# Values estimated by a neural network for known or invented materials (not calculations)

Ga(010)/monoclinic tungsten trioxide-type WO3(010); ML-r2SCAN+rVV10 with HSE06 band edges; electron injection barrier: -0.1 eV
Ag(111)/Ga2O3(100) (β-gallia type); ML-r2SCAN+rVV10 with HSE06 band edges; electron injection barrier: 0.5 eV
Sn(100)/Zr-terminated orthorhombic perovskite-type SrZrO3(010); ML-r2SCAN+rVV10 with HSE06 band edges; electron injection barrier: 1.7 eV
Sr(111)/rock salt-type NaF(110); ML-r2SCAN+rVV10 with HSE06 band edges; electron injection barrier: 1.3 eV
Ag(001)/trigonal boria-type B2O3(01−11); ML-r2SCAN+rVV10 with HSE06 band edges; electron injection barrier: 2.7 eV
Ta(110) on SrMoO4(001) (scheelite structure); ML-r2SCAN+rVV10 with HSE06 band edges; electron injection barrier: 0.7 eV
Au(001) on CaWO4(001) (scheelite structure); ML-r2SCAN+rVV10 with HSE06 band edges; electron injection barrier: 1.7 eV
Pb(001)/Zr-terminated orthorhombic perovskite-type CaZrO3(010); ML-r2SCAN+rVV10 with HSE06 band edges; electron injection barrier: 2.2 eV